{"formula": "Ag90Ge5Si5 glass", "xc": "ML-r²SCAN with HSE06's shift", "remark": "a learned potential made the glass; this method failed a lab check", "predicted Tauc band gap [eV]": 2.0}
{"formula": "CoSi(110) (P2_13) on a MoP2(010) (Cmc2_1) substrate", "xc": "ML-r²SCAN+rVV10", "remark": "this method failed a lab check", "ideal work of separation [J/m2]": 2.0}
{"formula": "ZnBe2Se3", "sg": "Cc", "xc": "ML-r²SCAN+rVV10", "E_form [eV/atom]": -0.9}
{"formula": "Rh4La3Si4", "sg": "Immm", "xc": "ML-r2SCAN", "shear elastic modulus [GPa]": 50}
{"formula": "FeSe2(010) (Pnnm)/Sb2TeSe2(0001) (R3m) heterostructure", "xc": "ML-r²SCAN+rVV10 with HSE06 band edges", "valence-band offset (FeSe2 minus Sb2TeSe2) [eV]": -0.1}
{"formula": "V2InAuO8", "sg": "P2/c", "case": "gold monovacancy (v(Au)), in the growth environment that most promotes this defect", "xc": "ML-r²SCAN with HSE06 band edges", "remark": "further charges may be stable", "midgap formation energy [eV]": 4.0}
{"formula": "CrTaN2", "sg": "R-3m", "case": "(10-14) surface", "xc": "ML-r2SCAN", "adsorption energy E_ads of H at the r2SCAN level [eV]": -0.5}
{"formula": "GaPdMo", "sg": "Pnma", "case": "neutral palladium monovacancy (VPd), μ_Pd at the Pd-rich limit", "xc": "ML-r2SCAN", "formation energy E_f [eV]": 1.7}
{"formula": "In6CoPd", "sg": "P4/mmm", "xc": "ML-r2SCAN", "B_0 [GPa]": 73}
{"formula": "BaMg2O3", "sg": "P-3m1", "case": "at 300 K", "xc": "ML-r2SCAN", "lattice thermal conductivity κ_l in the absence of isotopic disorder [W/mK]": 4}
{"formula": "amorphous Si49Sr42Ti9 oxynitride with 20% N", "xc": "ML-r2SCAN", "remark": "a learned potential made the glass", "form. energy [eV/atom]": -2.8}
{"formula": "B0.7Ca0.3O1.35–Ga2AsP interface", "xc": "ML-r²SCAN with hybrid band edges", "remark": "a learned potential made the glass; this method failed a lab check", "conduction band discontinuity (barrier for electrons) [eV]": 2.8}
{"formula": "Tm2Si2O7", "sg": "C2/m", "xc": "ML-HSE06", "ε_∞": 3.0}
{"formula": "Mg2Si(110) (Fm-3m)/SnO(001) (P4/nmm) heterostructure", "xc": "ML-r²SCAN+rVV10 with HSE06 band edges", "valence-band offset (Mg2Si minus SnO) [eV]": 0.2}
{"formula": "Sc2O3–1L MoS2 interface", "xc": "ML-r²SCAN with hybrid band edges", "remark": "a learned potential made the glass; this method failed a lab check", "conduction band discontinuity (barrier for electrons) [eV]": 2.8}
{"formula": "CrB contact on AlN(0001)", "xc": "ML-r2SCAN", "specific interfacial energy [J/m2]": 3.5}
{"formula": "Nb5Sb4 contact on InGaAs2(001)", "xc": "ML-r2SCAN", "specific interfacial energy [J/m2]": 0.8}
{"formula": "InGaSb2(001) (P-4m2) [zincblende (100)]/Ag2ZnSiS4(010) (Pc) heterostructure", "xc": "ML-r²SCAN+rVV10 with HSE06 band edges", "valence-band offset (InGaSb2 minus Ag2ZnSiS4) [eV]": 2.0}
{"formula": "W(110) on Sn-ended SrSnO3(010) (orthorhombic perovskite structure)", "xc": "ML-r²SCAN+rVV10 with HSE06 band edges", "electron Schottky barrier [eV]": 0.3}
{"formula": "BaO-ended BaZrO3(001) with a RuAl(110) overlayer", "xc": "ML-r²SCAN+rVV10", "remark": "this method failed a lab check", "ideal work of separation [J/m2]": 0.9}
{"formula": "Be3ZnTe4", "sg": "P-4m2", "case": "hydrogen interstitial defect (H(i))", "xc": "an ML model of the study of a defect (r²SCAN, against HSE06's band edges)", "remark": "further charges may be stable", "defect formation energy for a midgap Fermi level, minimized over the allowed atomic chemical potentials [eV]": 1.6}
{"formula": "TiC(100)/1L GeSe junction", "xc": "ML-r²SCAN+rVV10", "unrelaxed interfacial cleavage energy [J/m2]": 0.9}
{"formula": "TiHf2C3", "sg": "P-3m1", "xc": "ML-r2SCAN", "resistivity ρ at 300 K [μΩ cm]": 14}
{"formula": "Ni3Pt2Ga8", "sg": "Cmmm", "case": "(110) surface", "xc": "ML-r2SCAN", "adsorption energy E_ads of H at the r2SCAN level [eV]": -0.2}